# Values estimated by a neural network for real and hypothetical materials

MgRuIn4 [I4/mcm, tetragonal] by ML-r²SCAN => plasma frequency 3.6 eV
(211)-oriented Ru2CoAl surface [Fm-3m, cubic] by ML-r²SCAN => work function Φ 4.5 eV
LiMg3Cu2As2P [P63mc, hexagonal] by ML-r2SCAN+rVV10 (remark: without LO-TO splitting) => highest phonon wavenumber at q = 0 (without LO–TO splitting) 384 cm⁻¹
(012)-oriented HfW3Co8Al4 surface [Pmma, orthorhombic] by ML-r²SCAN => work function Φ 4.5 eV
Sc2TcNiN [P4/mmm, tetragonal] by ML-HSE06 => predicted Eg 0.0 eV
orthorhombic BaPd(010)/hexagonal MoSe2(0001) by ML-r2SCAN+rVV10 (remark: this method failed a lab check) => work per unit area to separate the interface into two free surfaces 0.7 J/m^2
TiCo3/SiGe(110) stack by ML-r²SCAN => interface energy 0.6 J/m^2
RhCo3Si2 [P-3m1] by ML-r²SCAN => plasma frequency 4.5 eV
LaPa3N6 [P21/m] by ML-r²SCAN => ΔHf -1.9 eV/atom
KNaPtF6 [P312, trigonal] by ML-r²SCAN => ΔHf -2.3 eV/atom
RbMg2MnCl8 [P-1, triclinic] by ML-r2SCAN+U+rVV10 => CBM effective mass 9 m0
Cu2MgSiTe2S2 [Fmm2, orthorhombic], at 300 kelvin by ML-r²SCAN => κ_lat without phonon-isotope scattering 4 W/mK